These calculated values have been blurred a little, so none is exact

| formula | symmetry | system | functional | remark | result |
|---|---|---|---|---|---|
| β-Ga2O3 | - | 1NN complex of Li at a site normally held by Ga with Al at a site normally held by Ga | approximate HSE06 | - | thermodynamic charge transition level (0/-1) from the valence band 1.15 eV |
| α-quartz SiO2 | - | nearest-neighbour pair of one Sn atom in place of a host Si atom and the Al_Si substitutional defect | approximate HSE06 | - | association energy for Al_Si(0) + Sn_Si(0) → Al_Si–Sn_Si(0) 0.06 eV |
| m-ZrO2 | - | N at an O site beside Ca on the Zr site | approximate HSE06 | the host may rearrange around Ca_Zr–N_O(0) | +1/0 level, VBM-referenced 1.75 eV |
| diamond-cubic Ge | - | V_Ge-O_i pair | approximate HSE06 | - | thermodynamic 0/-1 level above the valence band -0.19 eV |
| diamond cubic Si | Fd-3m | B on Si's site next to Zn on Si's site | approximate HSE06 | at or just beyond a band edge in HSE06 | transition level above valence band (-2/-3) 1.34 eV |
| SnO | P4/nmm | 0 state of interstitially diffusing Si, tetragonal | approximate r2SCAN | In r2SCAN a form with the displaced host atom further from the guest, or the host further rearranged, lies up to 0.2 eV below the lowest compact form; In r2SCAN, at the lowest form, the triplet lies only +0.07 eV from the closed shell before it relaxes, and no path was calculated in it | migration enthalpy (within the (0 0 1) plane) 2.14 eV |
| monoclinic HfO2 | - | C substituting for O directly beside the Sr-on-Hf substitution | approximate HSE06 | C_O–Sr_Hf(+4) may not be converged | transition level above valence band (+4/+2) 2.63 eV |
| cuprite Cu2O | - | H_i defect next to Na on the Cu sublattice | approximate HSE06 | - | complex binding energy for total charge 0 0.39 eV |
| zinc-blende AlAs | F-43m | Be on Al's site next to Be on Al's site | approximate HSE06 | - | ε(0/-1) referenced to the valence band edge 0.03 eV |
| La2O3 | - | +2 state of Pt in interstitial configuration, hexagonal | approximate HSE06 | - | migration enthalpy (within the (0 0 1) plane) 1.64 eV |
| beta-Si3N4 | - | aluminum on the silicon site next to titanium in place of one silicon atom | approximate HSE06 | - | binding energy of the pair in charge state -2 -0.7 eV |
| WS2 | P63/mmc | +1 state of the interstitial Ag atom, bulk 2H | approximate r2SCAN | - | migration barrier (within the (0 0 1) plane) 0.81 eV |
| AlN | - | N-site As with an adjacent N vacancy [+1], wurtzite | approximate r2SCAN | - | migration barrier (within the (0 0 1) plane) 4.87 eV |
| α-Al2O3 | - | N on O's site next to Zn on Al's site | approximate HSE06 | - | defect-pair binding energy for N_O(+2) + Zn_Al(0) → N_O–Zn_Al(+2) 2.41 eV |
| zinc-blende ZnS | - | Ag on Zn's site next to a vacancy of Zn | approximate HSE06 | Ag_Zn–v_Zn(+1) can rearrange into a lower defect; the host may rearrange around Ag_Zn–v_Zn(+1); Ag_Zn–v_Zn can rearrange into a lower defect; the host may rearrange around v_Zn(+1) | pair binding energy at total charge +1 0.28 eV |
| HfZrO4 | Pc | oxygen vacancy, an ordered alloy | approximate HSE06 | - | location of ε(+1/0) above the valence band edge 3.97 eV |
| rutile SnO2 | P42/mnm | F on O's site next to N on O's site | approximate HSE06 | F_O–N_O(+5) may not be converged; the host may rearrange around F_O–N_O(+5); N_O(+4) may not be converged; the host may rearrange around N_O(+4) | energy lowering upon pairing, F_O(+1) + N_O(+4) → F_O–N_O(+5) -1.08 eV |
| zinc-blende GaAs | - | nearest-neighbor pair of an As vacancy and In in place of one Ga atom | approximate HSE06 | v_As can rearrange into a lower defect | energy gain upon In_Ga(0) + v_As(-1) → In_Ga–v_As(-1) 0.41 eV |
| rutile TiO2 | P42/mnm | Al_Ti-V_O pair | approximate HSE06 | sensitive to the host's soft mode | (+1/0) level measured from the valence band maximum 3.15 eV |
| YOF | R-3m | H in interstitial configuration, q = -1, rhombohedral | approximate r2SCAN | - | migration barrier (in all three dimensions) 0.58 eV |
| zircon-type ZrSiO4 | - | nearest-neighbor pair of substitutional La on the Zr sublattice and La on the Zr site | approximate HSE06 | - | binding energy associated with La_Zr(-1) + La_Zr(0) → La_Zr–La_Zr(-1) 0.12 eV |
| 4H-SiC | P63mc | 1NN complex of a vacant Si site with substitutional Ga on the Si site | approximate HSE06 | Ga_Si–v_Si(+1) can rearrange into a lower defect; Ga_Si–v_Si(0) can rearrange into a lower defect; Ga_Si–v_Si can rearrange into a lower defect; at or just beyond a band edge in HSE06 | ε(+1/0) − E_V -0.21 eV |
| bulk hexagonal BN | - | nearest-neighbour pair of O on the N sublattice and O occupying one N site | approximate HSE06 | - | binding energy of the +1 complex 0.73 eV |
| bixbyite Y2O3 | - | Au interstitial with charge +1 | approximate r2SCAN | - | diffusion barrier (in all three dimensions) 0.68 eV |